Estimates, from a fitted model

Columns: ML-estimated a lattice parameter [angstroms]; ML-estimated Vickers hardness H_V [GPa]
LiCa10Nb7O28 (R3c) = 6.9, 6.5
VOsAs (F-43m) = 5.78, 6.9
PrRu4B12 (Im-3) = 7.0, 24.2